# Estimates from a network trained on simulations for real and hypothetical materials (not first-principles results)

Compound	Method	Remark	Schottky barrier Φn [eV]
CdZnTe2(001) contacted by Nb6C5	ML-r2SCAN with HSE06 band edges	this method failed a lab check	0.66